Properties predicted by machine learning for materials that may not exist:

Crystal  Symmetry  System  Method  Remark  Result
TiN(100) on TmIn3(100)  -  -  ML-r2SCAN+rVV10  this method failed a lab check  work of separation 1.39 J m-2
MnTiN2  Cmcm, no. 63  (150) face  ML-r2SCAN+rVV10  -  E_surf 1.72 J m-2
Rb2Sc2Sb2S  I4/mmm, no. 139  -  ML-r2SCAN+rVV10  -  E_f -1.26 eV/atom
1L-GeS on a Ni(100) electrode  -  -  ML-r2SCAN+rVV10  -  unrelaxed W_sep 3.51 J m-2
SrCu2Ge2O7  Cm, no. 8  -  ML-r2SCAN+U  -  estimated energy band gap 2.32 eV
K2SeV4O12  P4/nbm, no. 125  -  ML-DFT (r2SCAN)  -  m_h 8.1 m_0
LiAg2US4  P2/m, no. 10  (001) face  ML-r2SCAN+rVV10  -  ionisation energy 5.11 eV
amorphous Ag50Si26Zr24 oxide  -  -  ML-DFT (r2SCAN)  a learned potential made the glass  total dielectric constant (electronic + ionic) 14.5
Pm-3n Nb3Ge(110) on R3m BaTiO3(11-20), fit 2  -  -  ML-r2SCAN+rVV10  this method failed a lab check  work of separation 2.33 J m-2
Sc18CoSi3Ni2  Pm-3  (201) surface  ML-DFT (r2SCAN)  -  E_surf 1.42 J m-2
Ag3NbSe3S  R3m, no. 160  -  ML-r2SCAN+rVV10  -  m_h 0.70 m_0
Au2SnMoS6  P-1  -  ML-hybrid DFT (HSE06)  -  optical permittivity ε_opt 8.8
Zr12InGaTe4  I4mm, no. 107  -  ML-r2SCAN+rVV10  -  estimated energy band gap 0.00 eV
film of Si0.6Be0.4S0.97N0.42 on 4H-SiC  -  -  ML-r2SCAN with hybrid band edges  a learned potential made the glass; this method failed a lab check  conduction-edge offset (barrier for electrons) 1.73 eV
ZnAl2O4 (zinc aluminate)  P2_1, no. 4  Be_Al  ML-r2SCAN with HSE06 band edges  further charges may be stable  (0/−) defect level above the top of the valence band 1.88 eV
CdGa2SiP4  I-4, no. 82  -  ML-DFT (r2SCAN)  -  K_0 86 GPa